Estimates for ideal, clean interfaces

Within ML-predicted r²SCAN+rVV10, cubic bismuth ruthenate (111)/orthorhombic hafnium digermanide (010) is found to have an ideal work of separation (W_sep) of 3.47 J/m2. P-3m1 Pr2O2Se(0001) on Fm-3m CaF2(111) was studied in ML-predicted r²SCAN+rVV10, where its ideal work of separation (W_sep) equals 1.31 J/m2. Within ML-predicted r²SCAN+rVV10, rhombohedral Sb2Te2Se (0001)/hexagonal gallium(II) sulfide (0001) is found to have an ideal work of separation (W_sep) of 0.21 J/m2. the magnesium (0001)/spinel-type zinc gallate (001) interface was studied in ML-predicted r²SCAN+rVV10 (remark: this method failed a lab check: a work of adhesion's change between two substrates), where its separation work equals 1.24 J/m2. Within ML-predicted r²SCAN+rVV10, hexagonal ZrNi3 (0001)/cubic silver (111) is found to have an ideal work of separation (W_sep) of 2.85 J/m2. cubic cobalt (100)/hexagonal titanium (0001) was studied in ML-predicted r²SCAN+rVV10, where its ideal work of separation (W_sep) equals 5.68 J/m2. Cmcm Hf3AlN(001) on R-3m Bi2Te3(0001) was studied in ML-predicted r²SCAN+rVV10 (remark: this method failed a lab check: work of separation), where its ideal work of separation (W_sep) equals 1.91 J/m2. tetragonal tetrapalladium sulfide (110)/cubic strontium fluoride (111) was studied in ML-predicted r²SCAN+rVV10 (remark: this method failed a lab check: work of separation), where its ideal work of separation (W_sep) equals 0.63 J/m2. the Al3Sc (111)/FeB-type zirconium monosilicide (210) interface was studied in ML-predicted r²SCAN+rVV10 (remark: this method has passed no lab check, and failed one on pairs that react), where its separation work equals 2.51 J/m2. Within ML-predicted r²SCAN+rVV10, hexagonal SrAg5 (0001)/tetragonal indium bismuthide (102) is found to have an ideal work of separation (W_sep) of 1.27 J/m2. cubic rubidium auride oxide (100)/orthorhombic barium iodide (100) was studied in ML-predicted r²SCAN+rVV10, where its ideal work of separation (W_sep) equals 0.72 J/m2. cubic vanadium (110)/tetragonal tellurium dioxide (110) was studied in ML-predicted r²SCAN+rVV10 (remark: this method failed a lab check: work of separation), where its ideal work of separation (W_sep) equals 4.65 J/m2. Fd-3m LuIr2(100) on Pa-3 PdAs2(100) was studied in ML-predicted r²SCAN+rVV10, where its ideal work of separation (W_sep) equals 2.9 J/m2. Fm-3m LaTe(100) on Fm-3m PaAs(100) was studied in ML-predicted r²SCAN+rVV10, where its ideal work of separation (W_sep) equals 1.06 J/m2. Within ML-predicted r²SCAN+rVV10, orthorhombic Ir3Si4 (100)/orthorhombic hafnium digermanide (010) is found to have an ideal work of separation (W_sep) of 3.12 J/m2. Cmcm HfSi2(010) on Fm-3m NiO(100) was studied in ML-predicted r²SCAN+rVV10 (remark: this method failed a lab check: work of separation), where its ideal work of separation (W_sep) equals 1.3 J/m2. cubic magnesium selenide (100)/cubic barium zirconate (110) was studied in ML-predicted r²SCAN+rVV10, where its ideal work of separation (W_sep) equals 0.93 J/m2. rhombohedral PtTe (0001)/tetragonal molybdenum disilicide (110) was studied in ML-predicted r²SCAN+rVV10, where its ideal work of separation (W_sep) equals 1.31 J/m2. the gallium (010)/V-terminated 211 MAX-type vanadium aluminum carbide (0001) interface was studied in ML-predicted r²SCAN+rVV10 (remark: this method has passed no lab check, and failed one on pairs that react), where its separation work equals 3.62 J/m2. tetragonal BaAu2O4 (101)/monoclinic magnesium metavanadate (001) was studied in ML-predicted r²SCAN+rVV10, where its ideal work of separation (W_sep) equals 1.29 J/m2. Within ML-predicted r²SCAN+rVV10, hexagonal scandium monotelluride (10-13)/trigonal lanthanum oxysulfide (0001) (remark: this method failed a lab check: work of separation) is found to have an ideal work of separation (W_sep) of 1.38 J/m2. cubic LaPd3 (110)/orthorhombic Pd3S (001) was studied in ML-predicted r²SCAN+rVV10, where its ideal work of separation (W_sep) equals 3.15 J/m2. rhombohedral antimony (0001)/tetragonal ditantalum boride (101) was studied in ML-predicted r²SCAN+rVV10, where its ideal work of separation (W_sep) equals 2.55 J/m2. Within ML-predicted r²SCAN+rVV10, cubic TbZn (110)/hexagonal scandium diboride (10-11) is found to have an ideal work of separation (W_sep) of 2.47 J/m2. P-6m2 MoC(10-10) on Pnma CaSnO3(010) was studied in ML-predicted r²SCAN+rVV10 (remark: this method failed a lab check: work of separation), where its ideal work of separation (W_sep) equals 2.29 J/m2. monoclinic alumina (100)/tetragonal AgLaOS (001) was studied in ML-predicted r²SCAN+rVV10, where its ideal work of separation (W_sep) equals 0.67 J/m2. Within ML-predicted r²SCAN+rVV10, cubic Nb3Al2C (100)/orthorhombic Ba2ZnSb2 (010) (remark: this method failed a lab check: work of separation) is found to have an ideal work of separation (W_sep) of 1.65 J/m2. Within ML-predicted r²SCAN+rVV10, I41md TaP(001) on P63/mcm Hf5Si3(0001) is found to have an ideal work of separation (W_sep) of 4.28 J/m2. Within ML-predicted r²SCAN+rVV10, tetragonal Ir3Si (101)/cubic LuPd (110) is found to have an ideal work of separation (W_sep) of 4.09 J/m2. Within ML-predicted r²SCAN+rVV10, the niobium (110)/molybdenum disilicide-type tungsten disilicide (101) interface (remark: this method has passed no lab check, and failed one on pairs that react) is found to have a separation work of 4.19 J/m2. Within ML-predicted r²SCAN+rVV10, hexagonal Pt2Si3 (10-10)/rhombohedral nickel subsulfide (10-11) is found to have an ideal work of separation (W_sep) of 1.63 J/m2. Within ML-predicted r²SCAN+rVV10, cubic gold (100)/cubic lead (100) is found to have an ideal work of separation (W_sep) of 1.8 J/m2.